Output of a DFT surrogate for materials that may not exist (not first-principles results):

an ML model of a dielectric-dependent hybrid + SOC run on junction between Pb0.5Sr0.5HfO3 and BaSnO3 on NdScO3(001) (remark: this method failed a lab check) finished: hole barrier from the first layer into the second = 1.5 eV